Machine-learning estimates, not calculations

## monoclinic Ir4Si5(100) on top of orthorhombic Ir2Si(001)
surrogate r2SCAN+rVV10 results
work of separation: 3.48 J/m2

## V(110) on NbB(111) (CrB structure)
surrogate r2SCAN+rVV10 results
remark: this method has passed no lab check, and failed one on pairs that react
work of separation: 5.34 J/m2

## P63/mmc Zr(0001) on P42/nmc Nb4O5(201)
surrogate r2SCAN+rVV10 results
work of separation: 3.32 J/m2

## P-3m1 Ta2C(01-11) on P-3m1 PtSe2(0001)
surrogate r2SCAN+rVV10 results
work of separation: 1.63 J/m2

## stannite Cu2CdSnTe4(101) on top of orthorhombic LiC(101)
surrogate r2SCAN+rVV10 results
work of separation: 0.42 J/m2

## Pm-3m NbRh3(100) on I-4 Ni3P(100)
surrogate r2SCAN+rVV10 results
work of separation: 4.34 J/m2

## α-Pt2Si(112) on top of hexagonal TiB2(0001)
surrogate r2SCAN+rVV10 results
work of separation: 5.03 J/m2

## Pb(001)/lithium niobate-type LiTaO3(10−10)
surrogate r2SCAN+rVV10 results
remark: this method failed a lab check: a work of adhesion's change between two substrates
work of separation: 0.38 J/m2

## hexagonal Cr2AlC(0001) on top of spinel Mg2GeO4(111)
surrogate r2SCAN+rVV10 results
remark: this method failed a lab check: work of separation
work of separation: 3.38 J/m2

## MAX-phase Ti2GaN(10-10) on top of MAX-phase Ti2AlN(10-10)
surrogate r2SCAN+rVV10 results
work of separation: 4.21 J/m2

## cubic LuPd(100) on top of tetragonal Ba3In2O6(001)
surrogate r2SCAN+rVV10 results
remark: this method failed a lab check: work of separation
work of separation: 1.77 J/m2

## hexagonal NiAs(10-11) on top of cubic LaN(100)
surrogate r2SCAN+rVV10 results
remark: this method failed a lab check: work of separation
work of separation: 2.38 J/m2

## cubic Mo3Ga(110) on top of cubic Rb2PtCl6(110)
surrogate r2SCAN+rVV10 results
remark: this method failed a lab check: work of separation
work of separation: 1.94 J/m2

## Pm-3m TiIr3(111) on R-3m PtTe(0001)
surrogate r2SCAN+rVV10 results
work of separation: 2.05 J/m2

## AlB2-type ThNi2(10-11) on top of cubic Mo3Ge(110)
surrogate r2SCAN+rVV10 results
work of separation: 3.89 J/m2

## fcc Pt(111) on top of PbFCl-type BaHBr(001)
surrogate r2SCAN+rVV10 results
remark: this method failed a lab check: work of separation
work of separation: 0.78 J/m2

## I4/mcm BaTe2(100) on R-3m GeSb2Te4(0001)
surrogate r2SCAN+rVV10 results
work of separation: 0.4 J/m2

## Ag(111) on MgB-ended MgB2(10−14) (aluminium diboride structure)
surrogate r2SCAN+rVV10 results
remark: this method has passed no lab check, and failed one on pairs that react
work of separation: 1.95 J/m2

## tetragonal Sn(110) on top of orthorhombic NbB(010)
surrogate r2SCAN+rVV10 results
work of separation: 3.2 J/m2

## tetragonal TiAl(001) on top of cubic Co2MnSi(111)
surrogate r2SCAN+rVV10 results
work of separation: 5.23 J/m2

## Pm-3m SmRh(100) on Cmcm ZrSi2(010)
surrogate r2SCAN+rVV10 results
work of separation: 4.78 J/m2

## orthorhombic FeAl3Si2(100) on top of β-TeO3(11-20)
surrogate r2SCAN+rVV10 results
remark: this method failed a lab check: work of separation
work of separation: 5.26 J/m2

## R-3m Bi(01-12) on C2/c GdNbO4(110)
surrogate r2SCAN+rVV10 results
remark: this method failed a lab check: work of separation
work of separation: 0.36 J/m2

## Pb(001) on ZnF2(110) (rutile structure)
surrogate r2SCAN+rVV10 results
remark: this method failed a lab check: a work of adhesion's change between two substrates
work of separation: 0.44 J/m2

## R-3 Pd20Te7(11-20) on Fm-3m Pt(110)
surrogate r2SCAN+rVV10 results
work of separation: 3.14 J/m2

## Fm-3m Rh2P(110) on F-43m ZnS(100)
surrogate r2SCAN+rVV10 results
remark: this method failed a lab check: work of separation
work of separation: 1.44 J/m2

## L12 VIr3(111) on top of orthorhombic CaAg(010)
surrogate r2SCAN+rVV10 results
work of separation: 2.67 J/m2

## P213 PdGa(111) on Im-3m W(111)
surrogate r2SCAN+rVV10 results
work of separation: 4.16 J/m2

## cubic HoTl(110) on top of half-Heusler LiAlGe(110)
surrogate r2SCAN+rVV10 results
remark: this method failed a lab check: work of separation
work of separation: 1.53 J/m2

## hexagonal NiAs(10-11) on top of cubic C(100)
surrogate r2SCAN+rVV10 results
remark: this method failed a lab check: work of separation
work of separation: 3.61 J/m2

## hexagonal LaZn5(0001) on top of hexagonal Mg(0001)
surrogate r2SCAN+rVV10 results
work of separation: 2.3 J/m2

## bcc W(110) on top of tetragonal TiAlN2(001) [rock salt (100)]
surrogate r2SCAN+rVV10 results
work of separation: 3.32 J/m2